Properties predicted by machine learning for known or invented materials (not calculations)

Q: What does ML-r2SCAN+U and HSE06 give for cubic CsMnF₃ (Pm-3m, cubic)?
A: The summed IR intensity ΣI_IR is 1156 km/mol.

Task: estimate the ML-DFT (r2SCAN) result for triclinic SrH₄P₂O₆ (P-1, triclinic).
Answer: summed IR intensity ΣI_IR 10219 km/mol

Q: What does ML-DFT (r2SCAN) give for monoclinic BaTi₆O₁₃ (C2/m, monoclinic)?
A: The summed IR intensity ΣI_IR is 37609 km/mol.

Q: What does ML-DFT (r2SCAN) give for hexagonal Cs₃Sb₃O₆(BO₃)₂ (P-62m, hexagonal)?
A: The summed IR intensity ΣI_IR is 15695 km/mol.

Q: What does ML-DFT (r2SCAN) give for Ca2Ge2O6(O2) (P-1)?
A: The summed IR intensity ΣI_IR is 2979 km/mol.

Task: estimate the ML-DFT (r2SCAN) result for monoclinic AgBiZrO₄ (P2, monoclinic).
Answer: summed IR intensity ΣI_IR 7588 km/mol

Task: estimate the ML-DFT (r2SCAN) result for tetragonal K₃CuF₅ (I-4, tetragonal).
Answer: summed IR intensity ΣI_IR 1484 km/mol

Task: estimate the ML-DFT (r2SCAN) result for Ba2Zr2SbAs3O16 (C2/m).
Answer: summed IR intensity ΣI_IR 18849 km/mol

Task: estimate the ML-r2SCAN+U and HSE06 result for monoclinic Na₃Mn₂SbO₆ (C2/m, monoclinic).
Answer: summed IR intensity ΣI_IR 5588 km/mol

Task: estimate the ML-DFT (r2SCAN) result for cubic ZnIn₂O₄ (Fd-3m, cubic).
Answer: summed IR intensity ΣI_IR 4200 km/mol

Q: What does ML-DFT (r2SCAN) give for monoclinic Ca₂Ge₂AsP₃ (C2, monoclinic)?
A: The summed IR intensity ΣI_IR is 3291 km/mol.

Task: estimate the ML-DFT (r2SCAN) result for monoclinic Sr₄Li₃MnC₆Se₆N₉ (C2/c, monoclinic).
Answer: summed IR intensity ΣI_IR 12446 km/mol

Q: What does ML-r2SCAN+rVV10 and r2SCAN give for rhombohedral HfNH (R-3m, rhombohedral)?
A: The summed IR intensity ΣI_IR is 6107 km/mol.

Task: estimate the ML-DFT (r2SCAN) result for monoclinic Sr₂Si₃O₈ (P2₁/c, monoclinic).
Answer: summed IR intensity ΣI_IR 8419 km/mol

Q: What does ML-DFT (r2SCAN) give for KSm3F10 (Fm-3m)?
A: The summed IR intensity ΣI_IR is 3794 km/mol.

Q: What does ML-DFT (r2SCAN) give for YAgMo2O8 (C2/m)?
A: The summed IR intensity ΣI_IR is 10939 km/mol.